A fitted model's guesses for real and hypothetical materials (not calculations).

CaAgP(10-10)/LiRhO2(10-14) junction by ML-r2SCAN+rVV10 (remark: this method failed a lab check) => interfacial work of separation 1.86 J m⁻²
Li10PbSi2O10 (No. 12) by ML-DFT-r2SCAN => electronic part of the relative permittivity (εel) 3.09
(10-1) MgP2O4(OLi)4 surface (No. 5) by ML-r2SCAN+rVV10 => surface energy γ 0.76 J m⁻²
Ba3TiO5 (No. 140) by ML-r2SCAN+rVV10 => G-modulus 40.6 GPa